Machine-learning estimates, not calculations

P4/mmm PdHg(101) on Pnnm Pd2B(010) by ML-estimated r2SCAN+rVV10 → ideal work of separation 2.6 J/m2
cubic RuAl(110) covered by orthorhombic Y4C5(110) by ML-estimated r2SCAN+rVV10 → ideal work of separation 2.96 J/m2
I4/mcm Ta2Si(211) on I4/mcm Fe2B(211) by ML-estimated r2SCAN+rVV10 → ideal work of separation 4.51 J/m2
cubic Rb2PtCl6(111) covered by body-centered tetragonal In(101) by ML-estimated r2SCAN+rVV10 (remark: this method failed a lab check: work of separation) → ideal work of separation 0.37 J/m2
monoclinic TaTe2(20-1) covered by trigonal TiTe2(0001) by ML-estimated r2SCAN+rVV10 → ideal work of separation 0.35 J/m2
Pm-3m YAg(110) on I-43d Sc4C3(110) by ML-estimated r2SCAN+rVV10 (remark: this method failed a lab check: work of separation) → ideal work of separation 2.63 J/m2
orthorhombic InVO4(011) covered by cubic VH2(111) by ML-estimated r2SCAN+rVV10 (remark: this method failed a lab check: work of separation) → ideal work of separation 1.54 J/m2
413 MAX phase AlTi4N3(0001) covered by trigonal Ti3O(10-11) by ML-estimated r2SCAN+rVV10 → ideal work of separation 3.84 J/m2